Surrogate-model predictions

Within estimated HSE06, a complex of Li in place of one Al atom and Sn substituting for Al in wurtzite AlN (remark: shallow levels aren't counted) is found to have a ε(+2/+1) referenced to the valence band edge of 0 eV.